Approximate values from a learned model (not first-principles results).

Q: What does ML-r²SCAN give for a dilute Sb solute in W [Pm-3n]?
A: The solution energy E_sol (elemental solute reference) is 1.92 eV.

Task: estimate the ML-r²SCAN result for Co7 Ir2 La1 [I4/mmm, no. 139].
Answer: Drude plasma frequency calculated with r2SCAN 3.59 eV

Q: What does ML-HSE give for K1 Lu1 Se4 Si1 [P2₁, no. 4]?
A: The high-frequency dielectric constant ε∞ is 4.86.

Task: estimate the ML model of a dielectric-dependent hybrid with spin–orbit coupling result for AgSbO3/SrZr0.25Hf0.75O3 on NdScO3(001) (remark: this method failed a lab check).
Answer: valence-band offset (AgSbO₃ minus SrZr₀.₂₅Hf₀.₇₅O₃) 1.06 eV

Task: estimate the ML-r2SCAN+rVV10 result for As1 Cl1 Hg2 [C2, no. 5].
Answer: CBM effective mass 0.274 m0

Q: What does ML-HSE give for yttrium oxycarbonate [C2/c, no. 15]?
A: The predicted bandgap energy is 6.21 eV.

Q: What does an ML model of a calculation of effective masses (r2SCAN on HSE06's structure, without spin-orbit coupling) give for In1 O16 Sb3 Sc3 Ta1 [P2₁, no. 4]?
A: The average effective mass of holes is 3.9 m0.

Task: estimate the ML-r²SCAN result for the (100) surface of NiIr2Ge6 [P4/mbm].
Answer: work function Φ 4.67 eV

Q: What does ML-r2SCAN+rVV10 give for orthorhombic Sb₂Se₃(100) covered by orthorhombic CaZrO₃(010), lattice match 2 (remark: this method failed a lab check)?
A: The work of separation per unit area is 0.48 J/m².

Task: estimate the ML-r²SCAN result for calcium pentafluoroaluminate [Immm, no. 71].
Answer: CBM effective mass 0.59 m0

Task: estimate the ML-r2SCAN+rVV10 result for amorphous C80S7Co13 at 3.523 g/cm³ (remark: a learned potential made the glass).
Answer: Young's modulus E 639 GPa

Q: What does ML-r2SCAN+U give for F12 Mg5 Na2 [P2₁/c, no. 14]?
A: The bulk modulus B is 76 GPa.

Task: estimate the ML-r2SCAN+rVV10 result for Ag(111) on a NbC(110) substrate (remark: this method failed a lab check).
Answer: interface separation energy 2.45 J/m²

Q: What does ML-r²SCAN give for non-crystalline Co-Fe-Nb (36 at.% Fe and 18 at.% Nb, balance Co) (remark: a learned potential made the glass)?
A: The energy of formation is 0.08 eV atom⁻¹.

Task: estimate the ML-r2SCAN+rVV10 result for Na2 Se4 Zn1 Zr1 [Cm, no. 8].
Answer: hole mass 0.65 m0

Q: What does ML-r²SCAN give for a neutral Se vacancy in MgRh2Se4 [Fd-3m] (Se-rich)?
A: The E_form is 2.87 eV.

Task: estimate the ML-r²SCAN result for Au5 Nb1 Pd7 Zn35 [Cmmm, no. 65].
Answer: plasma frequency 4.29 eV

Task: estimate the ML-HSE result for TlFeO(CO3) [P21/c].
Answer: high-frequency dielectric constant ε∞ 4.13

Q: What does ML-HSE give for As1 B3 P2 [Imm2, no. 44]?
A: The high-frequency dielectric constant ε∞ is 8.5.

Q: What does ML-r2SCAN+U+rVV10 give for Cl6 Mn1 Rb1 Rh1 [P312, no. 149]?
A: The CBM effective mass is 8.5 m0.

Q: What does ML-r2SCAN+rVV10 give for tetragonal BaAl₂Te₄(100) covered by trigonal MgCl₂(0001) (remark: this method failed a lab check)?
A: The work of separation per unit area is 0.12 J/m².

Task: estimate the ML-r2SCANh result for Bi2 La3 Mn3 Se6 [P2₁3, no. 198].
Answer: predicted bandgap energy 1.85 eV

Q: What does ML-r2SCAN+rVV10 give for In-Sn-Al-Hf-O glass (cation ratio In:Sn:Al:Hf = 39:34:23:4) (remark: a learned potential made the glass)?
A: The density ρ is 6.23 g/cm3.

Q: What does ML-r2SCAN+rVV10 give for C₂₂H₂₂CoN₄O₆ [P-1, no. 2]?
A: The heat of formation is -0.26 eV atom⁻¹.

Q: What does ML-r²SCAN give for As1 F7 Pb2 [Cmc2₁, no. 36]?
A: The bulk modulus B is 34.6 GPa.

Q: What does ML-r²SCAN give for KBiP4O12 [P21/c]?
A: The hole mass is 8.8 m0.

Task: estimate the ML-r2SCAN+rVV10 result for Br5 Na2 Sb1 [C2, no. 5].
Answer: hole mass 1.32 m0

Q: What does ML-r2SCAN+U and HSE06 give for CrMnF6 [R-3]?
A: The high-frequency dielectric constant ε∞ is 2.72.

Task: estimate the ML-r2SCAN with HSE06 band edges result for a substitutional In impurity at the Be site in Be1 Cd1 Se2 [Pna2₁, no. 33] (in the growth that favours it most) (remark: further charges may be stable).
Answer: defect formation energy with EF halfway between the VBM and CBM 0.26 eV

Q: What does ML-r2SCAN+rVV10 give for Ir(001) on a MoN-terminated MoN(11−20) substrate (remark: this method failed a lab check)?
A: The interface separation energy is 4.68 J/m².

Q: What does ML-HSE give for Ta4Sn2Pt2C5 [P4/mnc]?
A: The predicted bandgap energy is 0.00 eV.

Q: What does ML-r²SCAN give for B1 Pd16 Se7 [P1, no. 1]?
A: The bulk modulus B is 117 GPa.